A fitted model's guesses for known or invented materials (not calculations):

We ran ML-r²SCAN on the (102) surface of K2RbBa3AlO9 in P21 and found that its ionization potential (IP) is 2.75 eV.

When a (112̄0) slab of ordered Mg₀.₂Cd₀.₈Se in P3m1 is calculated with ML-r2SCAN+rVV10, the ionization potential (IP) is 6.08 eV.

We ran ML-r2SCAN+rVV10 on the (001) surface of Be2InNbN4 in I-42m and found that its ionization potential (IP) is 5.30 eV.

We ran ML-r2SCAN+rVV10 on a (110) slab of Hf₆AsP₃O₆ in Cmcm and found that its ionization potential (IP) is 4.71 eV.

We ran ML-r²SCAN on a (100) slab of InVCl₄ (indium vanadium chloride) in P2₁2₁2₁ and found that its ionization potential (IP) is 6.13 eV.

When a (111) slab of Fr₂O (francium oxide) in Fm3̄m is calculated with ML-r²SCAN, the ionization potential (IP) is 1.60 eV.

When the (001) surface of Rb2Tm2Ti3O10 in I4/mmm is calculated with ML-r2SCAN+U+rVV10 (remark: 4f levels left out), the ionization potential (IP) is 3.48 eV.

We ran ML-r²SCAN on a (110) slab of SnBaNaSbO₆ in F4̄3m and found that its ionization potential (IP) is 6.51 eV.

When a (010) slab of BeAg₂SiSe₄ in Pc is calculated with ML-r2SCAN+rVV10, the ionization potential (IP) is 5.94 eV.

When the (100) surface of BiO(NO3) in Aem2 is calculated with ML-r²SCAN, the ionization potential (IP) is 8.16 eV.

When the (010) surface of Sr2GeSb2 in P21/c is calculated with ML-r2SCAN+rVV10, the ionization potential (IP) is 3.45 eV.

When a (001) slab of LuO(HCO₂)₂ in P42₁2 is calculated with ML-r2SCAN+U+rVV10, the ionization potential (IP) is 7.32 eV.